Predictions of a model fitted to DFT for known or invented materials

When the gallium arsenide (110)/bismuth metasilicate (100) heterojunction is calculated with ML-r2SCAN+rVV10 with HSE06 band edges, the valence band step from Bi2SiO5 to GaAs is 2.65 eV.
We ran ML-PBEsol on Y24IrO47 [C2/m] and found that its G is 63 GPa.
When Ra4AsPO [Cmcm, no. 63] is calculated with ML-r2SCAN+rVV10, the formation energy from the elements is -1.58 eV per atom.
We ran ML-r2SCAN+rVV10 on monolayer Sb2Te3 on Sb(0001) and found that its rigid work of separation is 0.32 J m⁻².
When Ag2Bi2SeS3 [Imm2] is calculated with ML-HSE06+D3, the estimated E_gap is 0.60 eV.
We ran ML-r²SCAN on Ti6NiZn [Pm-3] and found that its compression modulus is 124 GPa.
When Cs2In2Ag2Te5Mo2S8 [I-4, no. 82] is calculated with ML-r²SCAN, the lattice contribution to the thermal conductivity at room temperature (directional average, single isotope per element, r2SCAN + BTE) is 0.36 W/mK.
When LaTl2 [Cmmm] is calculated with ML-r²SCAN, the estimated E_gap is 0.00 eV.